Approximate values from a learned model for real and hypothetical materials (not simulated directly)

With ML-r²SCAN, we obtain for Ta2Fe3Ti3 (space group Pmmm) a total solar absorptance of an opaque surface of 41.4 %.
Calculations on Fe6Ni3Sn2Ge4 (space group Cm, No. 8) with ML-r²SCAN yield a Debye temperature θD of 344 K.
Calculations on Ba5Zn5Te4Se6 (space group P31) (at 300 K) with ML-r²SCAN yield a median phonon MFP for thermal transport of 20.5 nm.
With ML-HSE, we obtain for Ba2Sc3Tl9Se12 (space group I41md) an optical birefringence of 0.089.
Calculations on ScOF (space group R-3m) with ML-r²SCAN yield a vibrational free energy F_vib at T = 298 K of 42 meV atom⁻¹.
With ML-r²SCAN, we obtain for CaVSnP2 (space group P-42m, No. 111) a spin polarisation of the current of -20 %.
With ML-r²SCAN, we obtain for Ni2GaSi (space group Fm-3m, No. 225) a bulk resistivity × electron mean free path of 8.9 ×10⁻¹⁶ Ω m².
Calculations on Ca4Co2Ag3 (space group P-3m1, No. 164) with ML-r²SCAN yield a C_abs/V of a small sphere in water (400–700 nm) of 30.3 μm²/μm³.